Estimated by a model fitted to DFT

- HfO2 (space group Pca21), Zr occupying one Hf site immediately neighbouring a single Ba atom replacing Hf: ML-predicted HSE06 binding energy (positive if they attract) (Ba_Hf(-2) + Zr_Hf(0) → Ba_Hf–Zr_Hf(-2)) 0.04 eV
- wurtzite AlN (space group P63mc), Li_Al-C_i complex: ML-predicted HSE06 (remark: shallow levels aren't counted) (+3/+2) level measured from the valence band maximum 0.72 eV
- wurtzite GaN (space group P63mc), vacancy of Ga next to a vacancy of Ga: ML-predicted HSE06 (remark: shallow levels aren't counted) transition level below conduction band (-1/-2) 1.5 eV
- hexagonal Si3N4 (space group P6_3/m, hexagonal), interstitial vanadium diffusion, β-phase, q=0: ML-estimated r2SCAN migration barrier 0.71 eV
- ZrO2, -2 state of C_O with a neighbouring V_O, tetragonal: ML-estimated r2SCAN rate-limiting migration barrier 2.58 eV
- 4H-silicon carbide, complex of vanadium on the silicon site and aluminum on the carbon site: estimated HSE06 binding energy of the complex (isolated defects minus complex) for Al$_{C}^{×}$ + vanadium$_{Si}^{•}$ -> (Al$_{C}$-vanadium$_{Si}$)$^{•}$ 1.14 eV
- α-Al2O3, Cu on Al's site next to Ti on Al's site: ML-predicted HSE06 defect-pair binding energy for Cu_Al(-2) + Ti_Al(0) → Cu_Al–Ti_Al(-2) 0.31 eV
- β-Ga2O3 (space group C2/m), nearest-neighbor pair of substitutional strontium on the gallium sublattice and molybdenum on the gallium site: estimated HSE06 pair binding energy for a Fermi level at the conduction band's bottom 0.05 eV